Calculated results with some random noise added

We ran approximate HSE06 on interstitial O next to interstitial O in α-Al2O3 (R-3c) and found that its binding energy (positive if they attract) (O_i(-2) + O_i(0) → O_i–O_i(-2)) is 0.92 eV.

We ran approximate HSE06 on an As–S defect pair (As_Si–S_O) in low quartz (O2Si) (remark: S_O(+2) may not be converged; the host may rearrange around S_O(+2)) and found that its binding energy (positive if they attract) (Fermi level at the valence band's top) is -0.32 eV.

We ran approximate HSE06 on a La–H defect pair (La_Hf–H_i) in ferroelectric orthorhombic HfO2 (remark: the host may rearrange around La_Hf–H_i(+2); the host may rearrange around La_Hf(+1)) and found that its binding energy (positive if they attract) (La_Hf(+1) + H_i(+1) → La_Hf–H_i(+2)) is -0.06 eV.

When a Zr–vacancy defect pair (Zr_Al–Va_Al) in w-AlN is calculated with approximate HSE06 (remark: v_Al can rearrange into a lower defect), the binding energy (positive if they attract) (between neutral defects) is 4.19 eV.